Machine-learning estimates, not calculations

formula  functional  remark  work of separation [J m⁻²]
La (111)/LaB₆ (111) interface  ML-predicted r²SCAN+rVV10  this method has passed no lab check, and failed one on pairs that react  1.92